Li₃Ge₃N₅ (P2/m); ML-hybrid DFT (HSE06); predicted band-gap energy 3.53 eV
amorphous Al55Si37Y4Sr4 oxide; ML-hybrid DFT (HSE06) (remark: a learned potential made the glass); predicted gap with tail states 5.54 eV
amorphous Al₀.₇₈Ca₀.₂₂O₁.₃₉; ML-r²SCAN+rVV10 (remark: a learned potential made the glass); E 118 GPa
W₃Ir on a HfO₂ substrate; ML-DFT (r2SCAN) (remark: a learned potential made the glass); unrelaxed W_ad 3.05 J/m^2
BaSe (Fm3̄m), Ba vacancy diffusion, ion charge: 2, path: the easiest; ML-r²SCAN+rVV10 on a learned potential's paths; migration barrier 1.78 eV
La₄Rh₂AgGa (R3̄m); ML-DFT (r2SCAN); ΔE_f -0.56 eV per atom
amorphous Fe56Zr44 oxide; ML-r²SCAN with HSE06's shift (remark: a learned potential made the glass; this method failed a lab check); predicted optical band gap E_g from the Tauc plot 4.16 eV
Zn₇Ga₆Cu₅Au₆ (P6̄); ML-DFT (r2SCAN); shear modulus μ 31.4 GPa
K₃Nb(O₂)₄ (P4/mnc), for T = 300 K; ML-DFT (r2SCAN); lattice thermal conductivity without isotope scattering 0.99 W/m-K
In₂AsP channel with a La₀.₇N₀.₃O₁.₈ dielectric; ML-r²SCAN with hybrid band edges (remark: a learned potential made the glass; this method failed a lab check); electron injection barrier 2.60 eV
BaRu2O6 (C2/m); ML-r²SCANh; ε_s 17.7
orthorhombic YAlO₃ (001)/rhombohedral Y₆WO₁₂ (101̄1), coincidence cell 2; ML-r²SCAN+rVV10 (remark: this method failed a lab check); work of separation (WoS) 2.18 J/m^2
amorphous Si54B29Ba17 oxide; ML-r²SCAN with HSE06's shift (remark: a learned potential made the glass; this method failed a lab check); predicted optical band gap E_g from the Tauc plot 6.70 eV
TbI₃ (Cmcm); ML-r²SCAN+rVV10 (remark: without LO-TO splitting); top zone-centre optical mode 151 1/cm
ordered BeI₀.₅Cl₁.₅ (Cm), for T = 300 K; ML-r²SCAN+rVV10; lattice thermal conductivity without isotope scattering 1.58 W/m-K
amorphous Si95Zr5 oxynitride with 56% N; ML-r²SCAN+rVV10 (remark: a learned potential made the glass); E_form -1.83 eV per atom